# Properties predicted by machine learning for real and hypothetical materials (not first-principles results)

When orthorhombic C<sub>6</sub>HN<sub>2</sub>OS<sub>4</sub> (Fdd2) is calculated with ML-DFT (r2SCAN), the bulk modulus K is 12.9 GPa.
When the tetragonal Mg<sub>3</sub>In<sub>7</sub>GaBi<sub>2</sub>Te<sub>6</sub> (001) surface (I-4m2) is calculated with ML-r2SCAN+rVV10, the E<sub>surf</sub> is 0.45 J/m^2.